Note: every value here is a machine-learned estimate of the named method's result; none was calculated or measured. Some random noise has been added.

The pair stabilization energy (energy saved by combining two neutral defects into a neutral complex) that estimated HSE06 assigns to the 1NN complex of a vacancy on the O sublattice with a single Cu atom replacing Mg in rock-salt MgO is 4.82 eV.
Estimated HSE06 puts the association energy (energy released on pairing, with all species neutral) for β-Ga2O3 with one Au atom in an interstitial position sitting right next to a single Nb atom replacing Ga at 1.7 eV.
When the W_B substitutional defect in the first coordination shell of the V_N defect in cubic BN is treated with estimated HSE06, the binding energy (neutral pair relative to its separate neutral parts, positive if bound) is 3.47 eV.
Using estimated HSE06, we find that the pair binding energy (energy of the isolated neutral defects minus that of the neutral pair) for Re occupying one Zn site in the first coordination shell of As occupying one Zn site in ZnO (P63mc) is about 1.5 eV.
Entry for the nearest-neighbour configuration of Pt occupying one B site and a vacancy on the As sublattice in zinc-blende BAs: estimated HSE06 complex binding energy (sum of the two neutral formation energies minus that of the neutral pair) = 4.35 eV.
The estimated HSE06 data give the pair binding energy for an extra Ru atom between lattice sites adjacent to an interstitial Al atom in BN (P63/mmc) (remark: all defects neutral) as 2.9 eV.
In estimated HSE06, the defect-defect binding energy associated with CaF2 containing the Be_Ca substitutional defect and a vacancy on the Ca sublattice as nearest neighbours (remark: all defects neutral) is 0.4 eV.
Question: For a single Ti interstitial and a single F atom replacing O on neighbouring sites in ZrSiO4 (I41/amd), what is the neutral-pair binding energy (positive when the pair is more stable than its separate neutral parts) in estimated HSE06? Answer: -0.8 eV.
Method: estimated HSE06; property: neutral-state binding energy; structure: the As_Se substitutional defect paired with Ta at a site normally held by W at nearest-neighbour distance in bulk 2H-WSe2; value: about 0.1 eV.
Note that the estimated HSE06 pair binding energy (neutral charge states, negative if unbound) for Ti at an interstitial site and one Ag atom in an interstitial position side by side in GaN (P63mc) is about 1.2 eV.
Q: What is the estimated HSE06 complex binding energy (sum of the two neutral formation energies minus that of the neutral pair) for vanadium at an interstitial site immediately neighbouring one Sb atom in place of a host O atom in La2O3? A: 3.58 eV.
The table lists the estimated HSE06 complex binding energy (sum of the two neutral formation energies minus that of the neutral pair) for the Ag_i defect and Te at a site normally held by O in adjacent positions in the θ-Al2O3 lattice as 0.0 eV.
Using estimated HSE06, we find that the pair binding energy for interstitial H as a nearest neighbour of the Cl interstitial in bixbyite Y2O3 (remark: all defects neutral) is about 4.50 eV.
The estimated HSE06 result for the pair dissociation energy (energy needed to split the neutral pair into isolated neutral defects) of the nearest-neighbour pair of an interstitial O atom and an interstitial Ag atom in ZnTe is 1.5 eV.
Within the estimated HSE06 approximation, the pair binding strength (energy by which the neutral pair lies below its separate neutral constituents) for the Cl_i defect paired with As substituting for Zn at nearest-neighbour distance in wurtzite ZnO takes the value 3.83 eV.
In the estimated HSE06 description of a complex of the Br_O substitutional defect and the Na-on-Mg substitution at nearest-neighbour separation in rock-salt MgO, the binding energy (drop in energy from two distant neutral defects to one neutral pair) is about 5.91 eV.
In the case of a single Bi atom replacing La adjacent to a single Cl atom replacing O in hexagonal La2O3, the pair stabilization energy (energy saved by combining two neutral defects into a neutral complex) from estimated HSE06 is -0.4 eV.
The neutral-state binding energy for a pair of adjacent defects in GaSb (F-43m) comprising Ni occupying one Ga site and substitutional Mn on the Ga site, according to estimated HSE06, is 0.62 eV.
